intermetallic VPd<sub>6</sub>Sn (P4/mmm), v<sub>Sn</sub><sup>0</sup> center, Sn-rich; ML-r²SCAN; energy of formation 2.75 eV
DyO2 (P31c), neutral Dy vacancy, Dy-rich; ML-r²SCAN; energy of formation 13.46 eV
Bi<sub>4</sub>SnSe<sub>3</sub> (bismuth tin selenide) (Cmmm), V<sub>Bi</sub><sup>0</sup> center, Bi-rich; ML-r2SCAN+rVV10; energy of formation -0.10 eV
OS<sub>3</sub>Sn<sub>4</sub> (Pmn2<sub>1</sub>), V<sub>O</sub><sup>0</sup> center, O-rich; ML-r²SCAN; energy of formation 3.43 eV
SrAg<sub>2</sub>Se<sub>2</sub> (strontium silver selenide) (I4/mmm), V<sub>Sr</sub><sup>0</sup> center, Sr-rich; ML-r²SCAN; energy of formation 5.13 eV
intermetallic SrNiCu (P-3m1), V<sub>Cu</sub><sup>0</sup> center, Cu-rich; ML-r²SCAN; energy of formation 0.70 eV
Cr<sub>4</sub>Co<sub>2</sub>Cu<sub>6</sub>O<sub>21</sub> (chromium cobalt copper oxide) (R3), V<sub>O</sub><sup>0</sup> center, O-rich; ML-r²SCAN; energy of formation 0.94 eV
Nb5Si2 (Ibam), neutral Si vacancy, Si-rich; ML-r²SCAN; energy of formation 3.86 eV
PbGdFeTiO₆ (Pc, monoclinic), neutral vacant Fe site, Fe-rich; ML-r²SCAN; energy of formation 5.07 eV
Ga16RhSn7O32 (Cm), neutral O vacancy, O-rich; ML-r²SCAN; energy of formation 3.28 eV
In7Ga24VN32 (P-43m), neutral N vacancy, N-rich; ML-r²SCAN; energy of formation 1.81 eV
intermetallic Co<sub>2</sub>Pt<sub>3</sub> (Cmcm), V<sub>Co</sub><sup>0</sup> center, Co-rich; ML-r²SCAN; energy of formation 1.38 eV
intermetallic BaIr<sub>2</sub>Al<sub>9</sub> (P6/mmm), V<sub>Al</sub><sup>0</sup> center, Al-rich; ML-r²SCAN; energy of formation 2.13 eV
Na6BiNbO8 (P2), neutral O vacancy, O-rich; ML-HSE06; energy of formation 1.84 eV
CdO<sub>4</sub>Te (P2<sub>1</sub>/c), V<sub>O</sub><sup>0</sup> center, O-rich; ML-r²SCAN; energy of formation 1.92 eV
Ce<sub>2</sub>O<sub>12</sub>RhSbZn<sub>4</sub> (C2/m), V<sub>Ce</sub><sup>0</sup> center, Ce-rich; ML-r²SCAN; energy of formation 11.99 eV
NbMnSi (niobium manganese silicide) (Pnma), V<sub>Mn</sub><sup>0</sup> center, Mn-rich; ML-r²SCAN; energy of formation 2.18 eV
YFeO<sub>3</sub> (yttrium iron oxide) (Pnma), V<sub>O</sub><sup>0</sup> center, O-rich; ML-r2SCAN+U; energy of formation 4.98 eV
Pt<sub>3</sub>Sb<sub>5</sub> (platinum antimonide) (I4/m), V<sub>Pt</sub><sup>0</sup> center, Pt-rich; ML-r²SCAN; energy of formation 1.64 eV
intermetallic TaFe<sub>3</sub>Tc (I4/m), V<sub>Ta</sub><sup>0</sup> center, Ta-rich; ML-r²SCAN; energy of formation 3.39 eV
Ge<sub>2</sub>Hf<sub>2</sub>SeTe (Immm), V<sub>Se</sub><sup>0</sup> center, Se-rich; ML-r²SCAN; energy of formation 3.83 eV
Ca<sub>3</sub>HfIr<sub>4</sub>O<sub>24</sub>Sr<sub>8</sub> (P-1), V<sub>O</sub><sup>0</sup> center, O-rich; ML-r²SCAN; energy of formation 2.91 eV
Cd2SeS (P-4m2), neutral Se vacancy, Se-rich; ML-r2SCAN+rVV10; energy of formation 2.90 eV
intermetallic CdIn<sub>39</sub>Zn<sub>40</sub> (I-4), V<sub>Zn</sub><sup>0</sup> center, Zn-rich; ML-r²SCAN; energy of formation -0.22 eV